Surrogate-model predictions

| formula | symmetry | system | method | remark | result |
|---|---|---|---|---|---|
| alpha-SnO | - | Na-on-Sn substitution paired with one Mo atom in place of a host Sn atom at nearest-neighbour distance | ML-HSE06 | - | binding energy in the neutral charge state 0.86 eV |
| BeO | P63mc | migration of interstitial Ti, wurtzite, charge +4 | ML-predicted r2SCAN | - | migration barrier 2.42 eV |
| zircon, ZrSiO4 | - | C_O substitutional defect and F at an interstitial site on neighbouring sites | ML-estimated HSE06 | - | binding energy for C_O(+2) + F_i(-1) → C_O–F_i(+1) 2.85 eV |
| c-Si | - | Co atom at an interstitial site paired with a Mn interstitial | estimated HSE06 | shallow levels aren't counted | ε(+2/+1) above the valence band maximum 0.56 eV |
| MgO | Fm-3m | Fe on Mg's site next to Li on Mg's site | surrogate HSE06 | - | complex binding energy, Fe_Mg(+2) + Li_Mg(-1) → Fe_Mg–Li_Mg(+1) 1.03 eV |
| β-Ga2O3 | - | nearest-neighbor pair of an extra, interstitial C atom and the Ga vacancy | ML-HSE06 | shallow levels aren't counted | transition level below conduction band (+2/+1) 2.86 eV |
| GaAs | F-43m | W migration by the interstitial mechanism, zinc-blende, charge +1 | ML-r2SCAN | - | energy barrier for diffusion (excluding formation) 1.25 eV |
| bixbyite Sc2O3 | - | Na_i interstitial beside carbon in place of one scandium atom | surrogate HSE06 | - | complex binding energy for total charge -4 2.86 eV |
| wurtzite GaN | - | complex of one F atom in an interstitial position and the V_N defect at nearest-neighbour separation | ML-estimated HSE06 | - | binding energy (positive if they attract) (between neutral defects) 4.13 eV |
| zinc-blende GaP | - | complex of a C atom occupying a Ga site and Nb at a Ga site | ML-HSE06 | shallow levels aren't counted | (+3/+2) level measured from the valence band maximum 0.26 eV |
| 2H-WS2 | P63/mmc | Y replacing a W atom beside a Fe atom occupying a W site | ML-HSE06 | shallow levels aren't counted | transition level below conduction band (0/-1) 1.17 eV |
| monoclinic HfO2 | - | nearest-neighbor pair of an extra, interstitial O atom and Y substituting for Hf | ML-HSE06 | shallow levels aren't counted | thermodynamic charge transition level (+2/+1) from the valence band 0.24 eV |
| zinc-blende BAs | - | As_B-Ge_B complex | ML-HSE06 | - | binding energy (attraction positive) for As_B(0) + Ge_B(+1) → As_B–Ge_B(+1) 0.04 eV |
| 4H-SiC | P63mc | nearest-neighbor pair of Sb replacing a C atom and a Ga atom occupying a Si site | ML-predicted HSE06 | shallow levels aren't counted | transition level above valence band (+2/+1) 0.13 eV |
| A-La2O3 | - | substitutional Zn on the La site and an extra Cu atom between lattice sites side by side | surrogate HSE06 | - | binding energy (positive if they attract) (Zn_La(-3) + Cu_i(-1) → Zn_La–Cu_i(-4)) 0.47 eV |
| zinc-blende ZnS | F-43m | Mo on Zn's site next to Na on Zn's site | ML-predicted HSE06 | shallow levels aren't counted | +1/0 level relative to the VBM 1.46 eV |